{"compound": "Fe(110) on WO3(010) (monoclinic tungsten trioxide structure)", "method": "ML-r2SCAN+rVV10 with HSE06 band edges", "electron barrier [eV]": -0.1}
{"compound": "Ir(111) on YF3(010) (β-YF3 structure)", "method": "ML-r2SCAN+rVV10 with HSE06 band edges", "electron barrier [eV]": 4.5}